Output of a DFT surrogate for real and hypothetical materials (not simulated directly):

ML-r²SCAN run on TiIr2Co (No. 123) finished: highest plasma frequency = 5.24 eV
ML-r²SCAN run on Na3Li2FeSi2O8 (No. 62) finished: density = 2.86 g/cm³
ML-r²SCAN run on Y2Ga3IrSn4 (P-4m2) finished: width of hyperbolic range = 0.000 eV
ML-r²SCAN run on Na2HoMoO4(PO4) (No. 73) (remark: 4f levels left out) finished: predicted band gap with spin-orbit coupling = 4.71 eV
ML-r²SCAN run on GeAlO(AuO3) (No. 2) finished: hole polaron binding = 188 meV
ML-r2SCAN+rVV10 and r2SCAN run on Cs7CoP2H4Au (No. 15) finished: mean longitudinal polar phonon = 21.0 meV
ML-r2SCAN+U run on Fe5RuS4O18 (P-1) finished: log moment slope with log volume = 0.02
ML-r²SCAN run on Mg4Rh2ZnSi (P3) finished: universal anisotropy index = 0.30
ML-r²SCAN run on SrRu(PO4)2 (No. 12) finished: predicted gap slope with log volume = -0.10 eV
ML-HSE06 run on Sr2Ag3US6 (No. 12) finished: predicted least direct gap = 1.99 eV
ML-r²SCAN run on SiSn2Rh3Au3 (No. 166) finished: longitudinal sound speed = 3.93 km/s
ML-r²SCAN run on Gd2CaSi6 (No. 191) finished: interband ε2 (1.25 eV) = 38.9